Q: What does ML-r2SCAN shifted to the HSE06 gap give for orthorhombic Pb2Al2Ti2O9 in Pbcn?
A: The Δn at 589 nm is 0.043.

Q: What does ML-r²SCAN give for orthorhombic BaCaPb in Pnma?
A: The Debye temperature from the mean phonon frequency is 173 K.